Surrogate-model predictions

With ML-HSE06, we obtain for a F interstitial defect neighboring a Mn dopant on a Hf site (Fᵢ–Mn_Hf) in monoclinic hafnium oxide [P2₁/c] an E_bind for Mn_Hf⁰ + Fᵢ⁻ → (Mn_Hf-Fᵢ)⁻ (energy cost of separating the pair) of 0.46 eV.
With ML-estimated HSE06, we obtain for a K interstitial defect neighboring a Ge dopant on a Ga site (Kᵢ–Ge_Ga) in wurtzite gallium nitride an E_bind for Ge_Ga⁺ + Kᵢ⁺ → (Ge_Ga-Kᵢ)²⁺ (energy cost of separating the pair) of -0.44 eV.